Approximate values from a learned model for real and hypothetical materials (not simulated directly):

Q: What does ML-HSE give for Ca2Ta2O7 (space group Fd-3m)?
A: The clamped-ion dielectric permittivity ε(∞) is 4.16.